amorphous Te0.1S0.9 | ML-r2SCAN with HSE06's shift (remark: a learned potential made the glass; this method failed a lab check) | predicted Tauc band gap: 1.91 eV
amorphous As47Zr53 | ML-r2SCAN with HSE06's shift (remark: a learned potential made the glass; this method failed a lab check) | predicted Tauc band gap: 2.64 eV
amorphous As23Ge32S23Se22 | ML-r2SCAN with HSE06's shift (remark: a learned potential made the glass; this method failed a lab check) | predicted Tauc band gap: 1.23 eV
amorphous Hf57Si43 oxide | ML-r2SCAN with HSE06's shift (remark: a learned potential made the glass; this method failed a lab check) | predicted Tauc band gap: 5.88 eV
amorphous Al52K28Ta20 oxide | ML-r2SCAN with HSE06's shift (remark: a learned potential made the glass; this method failed a lab check) | predicted Tauc band gap: 5.32 eV
amorphous Si0.58Ge0.3Mg0.12O1.88 | ML-r2SCAN with HSE06's shift (remark: a learned potential made the glass; this method failed a lab check) | predicted Tauc band gap: 5.38 eV
amorphous Al0.53Zr0.33B0.14O1.665 | ML-r2SCAN with HSE06's shift (remark: a learned potential made the glass; this method failed a lab check) | predicted Tauc band gap: 5.47 eV
amorphous Si0.68Zr0.25Ge0.07O2 | ML-r2SCAN with HSE06's shift (remark: a learned potential made the glass; this method failed a lab check) | predicted Tauc band gap: 5.95 eV